Machine-learning estimates (not first-principles results).

[ML-r2SCAN with HSE06 band edges] AlGaSb₂(001)–ditantalum boride interface (remark: this method failed a lab check): n-type Schottky barrier height = 0.5 eV
[ML-r2SCAN with HSE06 band edges] YAu on diamond(111) (remark: this method failed a lab check): n-type Schottky barrier height = 4.2 eV
[ML-r2SCAN with HSE06 band edges] zinc telluride (001)–Pd₂As interface (remark: this method failed a lab check): n-type Schottky barrier height = 1.4 eV
[ML-r2SCAN with HSE06 band edges] 4H-SiC(0001)–Sr₅Ge₃ interface (remark: this method failed a lab check): n-type Schottky barrier height = 1.0 eV
[ML-r2SCAN with HSE06 band edges] gallium phosphide (110)–lanthanum monotelluride interface (remark: this method failed a lab check): n-type Schottky barrier height = 1.2 eV
[ML-r2SCAN with HSE06 band edges] aluminum nitride (000-1)–Nb₄N₅ interface (remark: this method failed a lab check): n-type Schottky barrier height = 2.4 eV
[ML-r2SCAN with HSE06 band edges] AlGaAs₂(001)–trinickel aluminide interface (remark: this method failed a lab check): n-type Schottky barrier height = 0.9 eV
[ML-r2SCAN with HSE06 band edges] diamond(110)–ditantalum silicide interface (remark: this method failed a lab check): n-type Schottky barrier height = 4.4 eV
[ML-r2SCAN with HSE06 band edges] AlGaN₂(0001)–ZrNi₃ interface (remark: this method failed a lab check): n-type Schottky barrier height = 1.8 eV
[ML-r2SCAN with HSE06 band edges] SiGe(001)–TiRe interface (remark: this method failed a lab check): n-type Schottky barrier height = 0.5 eV
[ML-r2SCAN with HSE06 band edges] silicon(111)–triiron silicide interface, with segregated Mg (remark: this method failed a lab check): n-type Schottky barrier height = 0.4 eV
[ML-r2SCAN with HSE06 band edges] silicon(110)–BaSi₆ interface (remark: this method failed a lab check): n-type Schottky barrier height = 0.7 eV